{"compound": "Y2Be2SiO7", "space_group": "P2_1, monoclinic", "method": "ML-HSE06 with spin-orbit coupling where it matters, over all directions", "mean electron effective mass [electron masses]": 1.01}
{"compound": "YbMoO4Cl", "space_group": "P-1, triclinic", "method": "ML-r2SCAN", "mean electron effective mass [electron masses]": 35}
{"compound": "CeMoNO6", "space_group": "P2_1/c, monoclinic", "method": "ML-r²SCAN+U", "mean electron effective mass [electron masses]": 12.0}
{"compound": "Sc2Zn5Ga3P2N3O5", "space_group": "Cm, monoclinic", "method": "ML-r2SCAN", "mean electron effective mass [electron masses]": 0.32}